Surrogate-model predictions

Compound; Space group; System; Theory; Remark; Result
germanium; -; Ga on Ge's site next to Zn on Ge's site; estimated HSE06; -; binding energy (positive if they attract) (Ga_Ge(-1) + Zn_Ge(-2) + 2 h⁺ → Ga_Ge–Zn_Ge(-1)) -0.11 eV
cubic Y2O3; Ia-3; nitrogen atom occupying an oxygen site beside substitutional magnesium on the yttrium sublattice; ML-estimated HSE06; -; fixed-charge binding energy (q = -1) 0.3 eV
wurtzite ZnO; P63mc; complex of the Zn vacancy and a single Ni interstitial at nearest-neighbour separation; estimated HSE06; -; pair binding energy at total charge -1 2.82 eV
rutile SnO2; -; first-neighbour pair formed by the Zn-on-Sn substitution and the Sc_Sn substitutional defect; surrogate HSE06; -; binding energy (positive if they attract) (Sc_Sn(-1) + Zn_Sn(-2) → Sc_Sn–Zn_Sn(-3)) -0.69 eV
rutile TiO2; -; Cu_Ti-Co_i pair; estimated HSE06; shallow levels aren't counted; thermodynamic charge transition level (+3/+2) from the valence band 0.28 eV
SiO2; P3221; Ba migration by the interstitial mechanism, α-quartz, charge +2; ML-predicted HSE06; -; migration energy 0.45 eV
InGaZnO4; P2/m; Lu substituting for Zn adjacent to Al on the Zn sublattice, an ordered alloy; ML-HSE06; -; fixed-charge binding energy (q = +2) -0.25 eV
beta-Ga2O3; -; nearest-neighbor pair of substitutional Ta on the Ga sublattice and Ca in place of one Ga atom; estimated HSE06; -; defect-pair binding energy for Ca_Ga(-1) + Ta_Ga(+2) → Ca_Ga–Ta_Ga(+1) 1.03 eV
InGaAs2; P-4m2; Mo atom at an interstitial site with charge +4, ordered zinc-blende; ML-HSE06; -; migration barrier 1.54 eV
monoclinic HfO2; P21/c; nearest-neighbour configuration of a single Si atom replacing Hf and the Cr interstitial; ML-HSE06; shallow levels aren't counted; transition level above valence band (+4/+3) 1.32 eV
wurtzite AlN; -; O_N-O_N complex; surrogate HSE06; -; reaction energy gain for O_N(-1) + O_N(+1) → O_N–O_N(0) 1.17 eV
θ-Al2O3; -; substitutional Cd on the Al sublattice diffusing with a Al vacancy in charge state -4; ML-estimated HSE06; -; migration energy 2.43 eV